Estimates for ideal, clean interfaces

Ti3InN(110)/cobalt chromite (110) by ML-predicted r²SCAN+rVV10 (remark: this method failed a lab check: work of separation) => separation work 4.03 J m-2